Neither calculated nor measured, every value below is a machine-learned model's estimate of what the named method would find. Some random noise has been added.

According to surrogate r2SCAN+rVV10, the work of separation after relaxation for the Ti(0001)/bismite-structured Bi$_2$O$_3$($\bar{1}$01) interface with 5.0e14 magnesium atoms per square centimetre (remark: this method failed a lab check: a work of adhesion's change between two substrates) equals about 4.7 J m-2.
For reference, the surrogate r²SCAN segregation energy per atom (most stable interface position minus a position inside the semiconductor) for a single phosphorus atom replacing Si located at the Si(111)/Mo$_3$Ga boundary (remark: an idealized interface) is -0.8 eV.
The value we adopt for the surrogate r²SCAN relaxed work of separation of Ni(001) in contact with Al$_2$O$_3$(11$\bar{2}$0) (corundum type) across an interface containing a sheet density of 2.8e14 chlorine atoms per cm² (remark: not checked against measurements) is 0.1 J m-2.
For a system consisting of the Bi(0001)/CuAl2-structured Ta$_2$Si(101) boundary decorated with 1.1e15 nitrogen atoms per square centimetre (remark: this method has passed no lab check, and failed one on pairs that react), the surrogate r2SCAN+rVV10 relaxed interfacial work of separation is 0.3 J m-2.
The relaxed adhesion energy (work per area to split the interface, minimized over which surface keeps the impurity) that surrogate r2SCAN+rVV10 assigns to Re(0001) deposited over manganese at 1/4 monolayer coverage on Pb-terminated tetragonal perovskite-structured PbTiO$_3$(100) (remark: this method failed a lab check: a work of adhesion's change between two substrates) is 2.1 J m-2.
Modelling the Al(111)/MgB-terminated aluminium diboride-structured MgB$_2$(10$\bar{1}$4) interface after the addition of 6.8 nitrogen atoms per square nanometre (remark: not checked against measurements) with surrogate r²SCAN, one finds that the film-substrate work of separation (including relaxation, with the impurity remaining on the surface where it is more stable) is 2.1 J m-2.
This section concerns a defect pair in 1L-MoS$_2$ with an added tungsten atom on top of the layer next to sodium on the Mo sublattice, whose binding energy (neutral pair relative to its separate neutral parts, positive if bound) in surrogate HSE06 is 7.09 eV.
The surrogate HSE06 result for the complex binding energy (neutral defects, positive means attraction) of the Hf_Ge–Al_i pair in Ge is 2.9 eV.
If you need the association energy (neutral pair from neutral constituents, positive = bound) for the S-Te pair (S_O–Te_O) in θ-alumina (C2/m), surrogate HSE06 gives -1.3 eV.
Note on C40-structured TaSi$_2$(11$\bar{2}$1) coated with Au(111), with 11.3 silicon atoms per square nanometre at the boundary (remark: not checked against measurements): work of separation after relaxation with surrogate r²SCAN is 1.8 J m-2.
The surrogate r2SCAN+rVV10 value of the relaxed work of separation (cost per unit area of detaching the film, with the impurity on the more favourable face) for a film of La(111) on anti-rutile-structured Ti$_2$N(101) with boron at a dose of 4.4e14 cm^-2 at the interface (remark: this method has passed no lab check, and failed one on pairs that react) is 2.8 J m-2.
At the surrogate r2SCAN+rVV10 level, the film-substrate work of separation (including relaxation, with the impurity remaining on the surface where it is more stable) for an interface holding carbon at a dose of 1.3e15 cm^-2 between Al$_3$Sc(111) and rutile-structured MgF$_2$(110) (remark: this method failed a lab check: a work of adhesion's change between two substrates) is about 1.07 J m-2.
Note on Ga on Ge's site next to interstitial Ag in diamond-cubic Ge (Fd-3m): complex binding energy (neutral pair from neutral constituents, positive means attraction) with surrogate HSE06 is 1.3 eV.
